Surrogate-model predictions

tetragonal Cu2ZnGeSe4(001) on tetragonal CaHI(001)
functional: surrogate r2SCAN+rVV10
W_sep: 0.33 J/m^2

cubic ZrRu(110) on TiO2(100) (P42/mnm)
functional: surrogate r2SCAN+rVV10
remark: this method failed a lab check: work of separation
W_sep: 2.02 J/m^2

rock-salt PaAs(100) on monoclinic Bi2In4S9(100)
functional: surrogate r2SCAN+rVV10
remark: this method failed a lab check: work of separation
W_sep: 0.92 J/m^2

Zn(0001)/Al2O3(11−20) (corundum type) stack
functional: surrogate r2SCAN+rVV10
remark: this method failed a lab check: a work of adhesion's change between two substrates
W_sep: 0.67 J/m^2

cubic YPt3(100) on orthorhombic BaH2(100)
functional: surrogate r2SCAN+rVV10
remark: this method failed a lab check: work of separation
W_sep: 2.42 J/m^2

Pnma Sb2S3(101) on Pnma LaFeO3(100)
functional: surrogate r2SCAN+rVV10
W_sep: 0.64 J/m^2

cubic TiC(100) on cubic SrS(100)
functional: surrogate r2SCAN+rVV10
remark: this method failed a lab check: work of separation
W_sep: 0.68 J/m^2

cubic Rb2O(111) on tetragonal AlInP2(001) [zincblende (100)]
functional: surrogate r2SCAN+rVV10
W_sep: 0.93 J/m^2